C5H4BaN2O5 (P-1) was studied in ML-r²SCAN+rVV10 shifted to the HSE06 gap, where its refractive index at long wavelengths equals 1.73.

Within ML-r²SCAN shifted to the HSE06 gap, AgPSe4 (Pca21) is found to have a refractive index at long wavelengths of 2.88.

Al5HgH5IN6O (P21/c) was studied in ML-r²SCAN+rVV10 shifted to the HSE06 gap, where its refractive index at long wavelengths equals 1.94.

Within ML-r²SCAN+rVV10 shifted to the HSE06 gap, sodium cadmium potassium bromide (NaCd2KBr6) (R3) is found to have a refractive index at long wavelengths of 1.87.

Within ML-r²SCAN+rVV10 shifted to the HSE06 gap, LiH5C6SCl2O4 (P21/c) is found to have a refractive index at long wavelengths of 1.71.

Within ML-r²SCAN shifted to the HSE06 gap, CsAgIrF6 (C2) is found to have a refractive index at long wavelengths of 1.579.

Within ML-r²SCAN shifted to the HSE06 gap + spin-orbit coupling, europium bromide (EuBr2) (Pbca) is found to have a refractive index at long wavelengths of 1.88.

Within ML-r²SCAN shifted to the HSE06 gap, silver platinum fluoride (AgPtF6) (C2/c) is found to have a refractive index at long wavelengths of 2.41.

Within ML-r²SCAN+rVV10 shifted to the HSE06 gap, C8H16AgF6N4S4V (P2/c) is found to have a refractive index at long wavelengths of 1.75.

Within ML-r²SCAN shifted to the HSE06 gap, Rb3Zn2AuO6 (C2/m) is found to have a refractive index at long wavelengths of 2.03.

Within ML-r²SCAN shifted to the HSE06 gap, calcium iridium fluoride (CaIrF5) (C2/c) is found to have a refractive index at long wavelengths of 1.594.

Ca2SiS8O28 (P21/c) was studied in ML-r²SCAN shifted to the HSE06 gap, where its refractive index at long wavelengths equals 1.568.

NaFeAs3O9 (P212121) was studied in ML-r²SCAN+U shifted to the HSE06 gap, where its refractive index at long wavelengths equals 1.76.

Within ML-r²SCAN shifted to the HSE06 gap, potassium hafnium calcium fluoride (KHfCaF7) (I4/mmm) is found to have a refractive index at long wavelengths of 1.476.

LiHg2(SeO3)Cl3 (Cmc21) was studied in ML-r²SCAN+rVV10 shifted to the HSE06 gap, where its refractive index at long wavelengths equals 1.95.

Within ML-r²SCAN shifted to the HSE06 gap, ZnCaTi2Si2O10 (P21) is found to have a refractive index at long wavelengths of 1.93.

La3In2P3S15 (C2/m) was studied in ML-r²SCAN+rVV10 shifted to the HSE06 gap, where its refractive index at long wavelengths equals 2.34.

HgZn3(CO3)4 (R32) was studied in ML-r²SCAN shifted to the HSE06 gap, where its refractive index at long wavelengths equals 1.80.

calcium copper radium oxide (CaCuRa14O16) (P4/mmm) was studied in ML-r²SCAN shifted to the HSE06 gap, where its refractive index at long wavelengths equals 1.94.

strontium scandium oxide (SrSc2O4) (Ama2) was studied in ML-r²SCAN shifted to the HSE06 gap, where its refractive index at long wavelengths equals 1.96.

LaO(NO3) (Pmmn) was studied in ML-r²SCAN shifted to the HSE06 gap, where its refractive index at long wavelengths equals 1.87.

La3IrO7 (P21/m) was studied in ML-r²SCAN shifted to the HSE06 gap, where its refractive index at long wavelengths equals 2.34.

Within ML-r²SCAN shifted to the HSE06 gap, CsNH2SO3 (P21/c) is found to have a refractive index at long wavelengths of 1.572.

Within ML-r²SCAN+rVV10 shifted to the HSE06 gap, thallium gallium fluoride (Tl3GaF6) (Fm-3m) is found to have a refractive index at long wavelengths of 1.82.

ZrTi2O6 (C2/m) was studied in ML-r²SCAN shifted to the HSE06 gap, where its refractive index at long wavelengths equals 2.18.

lanthanum zinc nickel sulfide (La2ZnNiS6) (P212121) was studied in ML-r²SCAN+rVV10 shifted to the HSE06 gap, where its refractive index at long wavelengths equals 3.17.

rubidium tin indium bromide (RbSnInBr6) (C2) was studied in ML-r²SCAN+rVV10 shifted to the HSE06 gap, where its refractive index at long wavelengths equals 1.92.

Within ML-r²SCAN+rVV10 shifted to the HSE06 gap, sodium lithium gallium antimonide (Na2LiGaSb2) (Ibam) is found to have a refractive index at long wavelengths of 3.27.

Within ML-r²SCAN+rVV10 shifted to the HSE06 gap, strontium gallium telluride (SrGa2Te4) (I422) is found to have a refractive index at long wavelengths of 2.86.

C10H8N8Pt (C2/c) was studied in ML-r²SCAN+rVV10 shifted to the HSE06 gap, where its refractive index at long wavelengths equals 1.93.

Ba2AlPSe5 (Pnma) was studied in ML-r²SCAN+rVV10 shifted to the HSE06 gap, where its refractive index at long wavelengths equals 2.40.

Within ML-r²SCAN shifted to the HSE06 gap, La2BeTi3O10 (I-4m2) is found to have a refractive index at long wavelengths of 2.17.